Values estimated by a neural network

At the ML-HSE06+D3 level, orthorhombic ZnP2 in Pna21 shows a magnetic moment of 0.000 μB per atom.